Estimates, from a fitted model

For each compound: ML-estimated static dielectric constant; ML-estimated fusion temperature [kelvin]; ML-estimated highest Γ-point phonon frequency [cm-1]; ML-estimated hardness [GPa]; ML-estimated band gap [eV]
KTcH6Se4O3 6.7, 504, 2350, 1.23, 1.8
ScTaTiO6 40, 2140, 868, 9.1, 3.7
Sr₂Hf₂ZnSN₄ 27, 1978, 691, 8.7, 2.4
K2SbF7 6.0, 755, 637, 0.82, 6.3
S₀.₉₂O₀.₀₈ 5.6, 344, 832, 0.91, 2.7
Ca₄ErIn₃O₁₀ (calcium erbium indium oxide) 16, 1956, 672, 7.4, 4.3
Sr₂ZnTe₀.₉Se₀.₁O₆ 15, 1764, 772, 7.8, 4.1
TaTiBO6 37, 1718, 1217, 11.0, 3.3
CaLa₂O₇Rh₂ 18, 1933, 665, 9.5, 1.5
BaTi(GeO₃)₃ 12, 1618, 940, 7.1, 3.9
SrEr₂S₄ (strontium erbium sulfide) 13, 1965, 317, 3.25, 3.0
Ba₅Nb₂As₂S₁₅ [No. 164] 15, 1271, 471, 1.94, 2.0
YPr₃(ScO₃)₄ [No. 155] 24, 2314, 676, 9.8, 5.6
YVTe4 16, 1312, 269, 1.82, 0.27
Hf₂Mo₆C₃S₁₆ 15, 1475, 794, 4.98, 1.1
MnZnCr₂O₆ (manganese zinc chromium oxide) 14, 1747, 681, 12.0, 1.7